Within ML-r2SCAN+rVV10, MnTeSb6 in C2/m, no. 12 is found to have a states at the Fermi level of 0.320 per eV per atom.
Within ML-r2SCAN, PbSbO2Br in P-3m1 is found to have a distance to the next valence band of 0.766 eV.
Within ML-r2SCAN, Y8IrGa2 in C2/m is found to have a states at Fermi level with spin-orbit coupling of 0.68 per eV per atom.
Be(OH)2 in P212121 was studied in ML-r2SCAN, where its elastic constant (C13) equals 32 GPa.
Within ML-r2SCAN+rVV10, LuH2IO2 in Pc, no. 7 is found to have an estimated gap slope with log volume of -0.13 eV.
Zr2Ni3As in Cmmm, no. 65 was studied in ML-r2SCAN, where its highest plasma frequency equals 3.64 eV.
a-Cu40Zr22Mo22N16 was studied in ML-r2SCAN (remark: a learned potential made the glass), where its mean bond length equals 2.703 Å.
Sr3P3N7 in P2/c, no. 13 was studied in ML-r2SCAN shifted to the HSE06 gap, where its onset of direct absorption at 10 per μm equals 5.20 eV.